In0.625Ga0.375As/Al0.9375Ga0.0625Sb on InAs0.75Sb0.25(001); ML-HSE06 + SOC (remark: this method failed a lab check); barrier height for holes going from In0.625Ga0.375As to Al0.9375Ga0.0625Sb 0.03 eV
tetragonal CsCdFCl2 [P-4n2, tetragonal]; ML-HSE06; predicted bandgap 4.60 eV